Neural-network predictions for real and hypothetical materials

Calculations on tetragonal InON (I4/mmm) (at 300 K) with ML-r2SCAN meta-GGA yield an isotopically pure lattice thermal conductivity of 12.4 W m-1 K-1.
Calculations on AgAsS2 (I-42d) (at 300 K) with ML-r2SCAN meta-GGA yield an isotopically pure lattice thermal conductivity of 0.49 W m-1 K-1.
Calculations on MgFe2O4 (Imma) (at 300 K) with ML-r2SCAN+U yield an isotopically pure lattice thermal conductivity of 23.6 W m-1 K-1.
With ML-r2SCAN+rVV10, we obtain for orthorhombic YCuBaTe$_2$Se (Cmcm) (at 300 K) an isotopically pure lattice thermal conductivity of 2.23 W m-1 K-1.
Calculations on orthorhombic InYSrS$_4$ (Cccm) (at 300 K) with ML-r2SCAN meta-GGA yield an isotopically pure lattice thermal conductivity of 2.20 W m-1 K-1.
With ML-r2SCAN meta-GGA, we obtain for monoclinic Y$_2$SrTe$_4$ (P2/m) (at 300 K) an isotopically pure lattice thermal conductivity of 3.3 W m-1 K-1.
Calculations on monoclinic MnCuO$_3$ (P2$_1$/c) (at 300 K) with ML-r2SCAN meta-GGA yield an isotopically pure lattice thermal conductivity of 10.8 W m-1 K-1.
With ML-r2SCAN meta-GGA, we obtain for BaMnO3 (P63cm) (at 300 K) an isotopically pure lattice thermal conductivity of 11.1 W m-1 K-1.
With ML-r2SCAN meta-GGA, we obtain for orthorhombic FeCsO$_2$ (Cmcm) an isotropic average of the lattice thermal conductivity tensor at 300 K without isotopic disorder (phonon Boltzmann equation, r2SCAN meta-GGA) of 2.48 W m-1 K-1.
With ML-r2SCAN+rVV10, we obtain for monoclinic Mg$_2$Te$_7$As$_5$I$_3$Br$_2$ (C2/m) (at 300 K) an isotopically pure lattice thermal conductivity of 1.01 W m-1 K-1.
With ML-r2SCAN meta-GGA, we obtain for HgZn3Te4 (Pmn21) (at 300 K) an isotopically pure lattice thermal conductivity of 2.73 W m-1 K-1.
Calculations on orthorhombic La$_2$Te$_3$ (lanthanum sesquitelluride) (Fddd) (at 300 K) with ML-r2SCAN+rVV10 yield an isotopically pure lattice thermal conductivity of 1.98 W m-1 K-1.